Rough figures, taken from calculations and perturbed at random.

The binding energy of the complex (neutral defects, > 0 is attractive) for an oxygen-site vacancy adjacent to a nitrogen substitutional on oxygen in zircon-type HfSiO4, according to approximate HSE06, is about 1.13 eV.
Density functional theory with approximate HSE06 puts the binding energy of the complex (neutral defects, > 0 is attractive) for an oxygen divacancy in bixbyite In2O3 (Ia-3) at about 0.9 eV.
Note on Ga- or In-site Zn at the In0.25Ga0.75As-on-GaAs(001) interface (0.78×10¹⁴ atoms/cm²): interfacial segregation energy relative to bulk GaAs with approximate r2SCAN is -0.15 eV.
Within the approximate r2SCAN approximation, the solute-vacancy binding energy (positive = attractive) for Sn migration by the vacancy mechanism in Au (Fm-3m, fcc, on Au's site, paired with a vacancy of Au) takes the value about 0.26 eV.
Using approximate r2SCAN, we find that the partitioning energy (bulk In0.25Ga0.75N minus bulk GaN) for Ga- or In-site B at the In0.25Ga0.75N-on-GaN(0001) interface (2.85×10¹⁴ atoms/cm²) is -0.54 eV.
